Machine-learning estimates, not calculations

According to ML-predicted r2SCAN+rVV10, Nb₃Au(110) [Pm3̄n] grown on Cu(111) [Fm3̄m] has a work of separation W_sep of 3.82 J m-2.
At the ML-predicted r2SCAN+rVV10 level, the Ba(110)–MoSi₂(110) interface (remark: this method has passed no lab check, and failed one on pairs that react) shows a work of separation W_sep of 1.85 J m-2.
At the ML-predicted r2SCAN+rVV10 level, ScPd₃(100) [Pm3̄m] grown on YSb(100) [Fm3̄m] shows a work of separation W_sep of 2.34 J m-2.
According to ML-predicted r2SCAN+rVV10, NbB₂(112̄0) [P6/mmm] grown on Cr₂O₃(011̄2) [R3̄c] (remark: this method failed a lab check: work of separation) has a work of separation W_sep of 2.01 J m-2.
According to ML-predicted r2SCAN+rVV10, ScPt₃(111) [Pm3̄m] grown on MoTe₂(001) [P2₁/m] has a work of separation W_sep of 1.38 J m-2.
At the ML-predicted r2SCAN+rVV10 level, the Pt(001)–CaF₂(111) interface (remark: this method failed a lab check: a work of adhesion's change between two substrates) shows a work of separation W_sep of 0.47 J m-2.
At the ML-predicted r2SCAN+rVV10 level, Ba₂ZnN₂(001) [I4/mmm] grown on Cs₂O(0001) [R3̄m] shows a work of separation W_sep of 0.24 J m-2.
At the ML-predicted r2SCAN+rVV10 level, P63/mmc Cd(10-11) on R-3m LiRhO2(10-14) (remark: this method failed a lab check: work of separation) shows a work of separation W_sep of 1.6 J m-2.
At the ML-predicted r2SCAN+rVV10 level, the CuAu(101)–YSi(111) interface (remark: this method has passed no lab check, and failed one on pairs that react) shows a work of separation W_sep of 2.21 J m-2.
According to ML-predicted r2SCAN+rVV10, Cmcm YSi(111) on C2/m Nb2Se(001) has a work of separation W_sep of 1.38 J m-2.
According to ML-predicted r2SCAN+rVV10, Nb(110) [Im3̄m] grown on LaRu₂(110) [Fd3̄m] has a work of separation W_sep of 4.26 J m-2.
According to ML-predicted r2SCAN+rVV10, Si(100) [Fd3̄m] grown on SrO₂(001) [I4/mmm] has a work of separation W_sep of 2.86 J m-2.
At the ML-predicted r2SCAN+rVV10 level, TiH₂(101) [I4/mmm] grown on PtGe(011) [Pnma] shows a work of separation W_sep of 1.53 J m-2.
At the ML-predicted r2SCAN+rVV10 level, Ag(111) [Fm3̄m] grown on FeNi₃(100) [Pm3̄m] shows a work of separation W_sep of 3.07 J m-2.
At the ML-predicted r2SCAN+rVV10 level, HfGe₂(010) [Cmcm] grown on Co₂Si(001) [Pnma] shows a work of separation W_sep of 3.94 J m-2.
At the ML-predicted r2SCAN+rVV10 level, SrS(100) [Fm3̄m] grown on CdS(100) [F4̄3m] shows a work of separation W_sep of 0.81 J m-2.